Calculated results with some random noise added

## silicon, substitutional Au on the Si sublattice next to a vacancy on the Si site
approximate HSE06 results
fixed-charge binding energy (q = -1): 3.34 eV

## rhombohedral LaAlO3, single Ca atom replacing La and Ca on the La sublattice side by side
approximate HSE06 results
binding energy (positive if they attract) (between neutral defects): 0.01 eV

## ZB GaAs, complex of a single Si atom replacing As and Si occupying one As site at nearest-neighbour separation
approximate HSE06 results
stabilization energy of the pair in Si_As(-1) + Si_As(-1) → Si_As–Si_As(-2): -0.85 eV

## α-Al2O3, Ca on the Al sublattice in the first coordination shell of C occupying one O site
approximate HSE06 results
remark: the host may rearrange around C_O–Ca_Al(+3); C_O(+4) may not be converged
association energy for C_O(+4) + Ca_Al(-1) → C_O–Ca_Al(+3): 3.43 eV